Machine-learning estimates for known or invented materials (not simulated directly):

ML-r2SCAN+D3 predicts that amorphous Al31Sb8As61 (remark: a learned potential made the glass) has a formation energy of -0.64 eV/atom.
ML-r2SCAN+D3 predicts that melt-quenched amorphous Si0.09As0.4Se0.51 (remark: a learned potential made the glass) has a formation energy of -0.10 eV/atom.
ML-r2SCAN+D3 gives melt-quenched amorphous Ge0.07As0.06Se0.16S0.71 (remark: a learned potential made the glass) a formation energy of -0.01 eV/atom.
ML-r²SCAN gives melt-quenched amorphous Al0.53Mg0.39Si0.08O1.345 (remark: a learned potential made the glass) a formation energy of -3.01 eV/atom.